# Output of a DFT surrogate for real and hypothetical materials (not calculations)

Nb3Al4N [P4/mmm]; ML-r²SCAN; plasma frequency: 4.23 eV
AuAg3Ni2Y4 [P4/mmm]; ML-r²SCAN; plasma frequency: 4.53 eV